Within ML-r2SCAN, SiSrON glass (34.8 at.% Si, 3 at.% Sr, 41 at.% O and 21.1 at.% N) (remark: a learned potential made the glass) is found to have a ΔE_form of -2.22 eV atom⁻¹. Within ML-r2SCAN+D3, As27S73 glass (at.%) (remark: a learned potential made the glass) is found to have a ΔE_form of 0.00 eV atom⁻¹. Within ML-r2SCAN, amorphous Al59As28Sr13 oxynitride with 14% N (remark: a learned potential made the glass) is found to have a ΔE_form of -2.61 eV atom⁻¹. amorphous Ge23Sb6S45Te26 was studied in ML-r2SCAN+D3 (remark: a learned potential made the glass), where its ΔE_form equals -0.15 eV atom⁻¹. Within ML-r2SCAN, (Al2O3)0.376(MgO)0.496(Ta2O5)0.128 glass (remark: a learned potential made the glass) is found to have a ΔE_form of -3.03 eV atom⁻¹. Within ML-r2SCAN+D3, Ga8Sb6Te19Se67 glass (at.%) (remark: a learned potential made the glass) is found to have a ΔE_form of -0.06 eV atom⁻¹. (SiO2)0.526(SrO)0.421(La2O3)0.053 glass was studied in ML-r2SCAN (remark: a learned potential made the glass), where its ΔE_form equals -3.21 eV atom⁻¹. (SiO2)0.82(TiO2)0.18 glass was studied in ML-r2SCAN (remark: a learned potential made the glass), where its ΔE_form equals -2.94 eV atom⁻¹. Within ML-r2SCAN+D3, amorphous Sb22Ge19Te59 (remark: a learned potential made the glass) is found to have a ΔE_form of 0.01 eV atom⁻¹. amorphous Ta51Ti19Sc18Si12 oxide was studied in ML-r2SCAN (remark: a learned potential made the glass), where its ΔE_form equals -3.00 eV atom⁻¹. amorphous Si51Ta38Mg11 oxide was studied in ML-r2SCAN (remark: a learned potential made the glass), where its ΔE_form equals -2.93 eV atom⁻¹. amorphous Al37La33Si30 oxide was studied in ML-r2SCAN (remark: a learned potential made the glass), where its ΔE_form equals -3.30 eV atom⁻¹.